Surrogate-model predictions

Q: What does ML-predicted HSE06 give for a nearest-neighbor B_Be–Si_Be pair in bromellite (BeO)?
A: The binding energy (positive if they attract) (B_Be(+1) + Si_Be(+2) → B_Be–Si_Be(+3)) is -1.36 eV.

Q: What does ML-estimated HSE06 give for a nearest-neighbor Ca_Zn–Mg_Zn pair in sphalerite (ZnS)?
A: The binding energy (positive if they attract) (Ca_Zn(0) + Mg_Zn(0) → Ca_Zn–Mg_Zn(0)) is 0.02 eV.

Q: What does surrogate HSE06 give for a nearest-neighbor As_Cu–C_O pair in cuprite (Cu₂O)?
A: The binding energy (positive if they attract) (Fermi level at the valence band's top) is 1.66 eV.

Task: estimate the ML-predicted HSE06 result for a nearest-neighbor P_N–Si_N pair in wurtzite GaN.
Answer: binding energy (positive if they attract) (P_N(0) + Si_N(-1) → P_N–Si_N(-1)) 0.04 eV

Q: What does ML-estimated HSE06 give for B on Al's site next to Sn on Al's site in alpha-Al2O3 (R-3c)?
A: The binding energy (positive if they attract) (between neutral defects) is 0.63 eV.

Task: estimate the ML-HSE06 result for a nearest-neighbor Sb_In–Si_O pair in cubic In₂O₃.
Answer: binding energy (positive if they attract) (Sb_In(+2) + Si_O(-1) → Sb_In–Si_O(+1)) 1.51 eV

Task: estimate the ML-predicted HSE06 result for Au on C's site next to interstitial Cl in C (Fd-3m).
Answer: binding energy (positive if they attract) (Au_C(-1) + Cl_i(0) → Au_C–Cl_i(-1)) 3.98 eV

Task: estimate the surrogate HSE06 result for a nearest-neighbor Ca_Al–Cl_N pair in 2H-AlN.
Answer: binding energy (positive if they attract) (Ca_Al(0) + Cl_N(+2) → Ca_Al–Cl_N(+2)) 0.64 eV

Q: What does estimated HSE06 give for a nearest-neighbor N_O–Beᵢ pair in rutile SnO₂?
A: The binding energy (positive if they attract) (Fermi level at the conduction band's bottom) is 1.84 eV.

Task: estimate the estimated HSE06 result for a nearest-neighbor S_O–Zr_Ge pair in rutile GeO₂.
Answer: binding energy (positive if they attract) (between neutral defects) -0.23 eV

Q: What does surrogate HSE06 give for a nearest-neighbor As_Zr–Sc_Zr pair in monoclinic ZrO₂ (P2₁/c, No. 14)?
A: The binding energy (positive if they attract) (As_Zr(+1) + Sc_Zr(-1) → As_Zr–Sc_Zr(0)) is 0.35 eV.

Q: What does ML-estimated HSE06 give for a nearest-neighbor Re_Zn–Si_Zn pair in wurtzite ZnO?
A: The binding energy (positive if they attract) (Fermi level at the valence band's top) is -2.36 eV.